Estimated by a model fitted to DFT

At the estimated HSE06 level, a nearest-neighbor pair of interstitial Be and Ge replacing a Si atom in 4H-SiC shows an energy lowering upon pairing, Ge_Si(0) + Be_i(0) → Ge_Si–Be_i(0) of 0.03 eV.
According to surrogate r2SCAN, the 0 state of diffusing Cu interstitials in Al2O3 (θ-phase) has a migration barrier of 0.15 eV.
According to ML-estimated HSE06, substitutional P on the Hf site immediately neighbouring a single Sn atom replacing Hf in monoclinic HfO2 (remark: shallow levels aren't counted) has an energy of the -1/-3 transition below the conduction band bottom of 1.14 eV.
At the estimated HSE06 level, the W_Ga-Y_Ga pair in wurtzite GaN [P63mc] shows a binding energy in the neutral charge state of 0.22 eV.
At the ML-predicted HSE06 level, one S atom in place of a host Si atom in the first coordination shell of an extra Li atom between lattice sites in Si-I shows an equilibrium binding energy at the valence band's top of -0.7 eV.
According to ML-r2SCAN, the Pt interstitial in the 0 charge state in Sc2O3 (bixbyite) has a hopping barrier for long-range diffusion of 1.55 eV.
At the ML-estimated HSE06 level, Al at an interstitial site as a nearest neighbour of N substituting for Al in wurtzite AlN [P63mc] (remark: shallow levels aren't counted) shows a distance of the -1/-2 level below the conduction band of 1.05 eV.
At the ML-predicted HSE06 level, a vacancy of Zr next to interstitial Ni in monoclinic ZrO2 shows a binding energy (positive if they attract) (between neutral defects) of 5 eV.
At the ML-estimated HSE06 level, interstitial K atoms in the +1 charge state in SnO2 [P42/mnm] (rutile) shows an energy barrier for diffusion (excluding formation) of 0.34 eV.
At the ML-HSE06 level, one K atom in place of a host Si atom next to Hf at a site normally held by Si in α-quartz SiO2 [P3221] (remark: shallow levels aren't counted) shows a (+2/+1) level measured from the valence band maximum of 0 eV.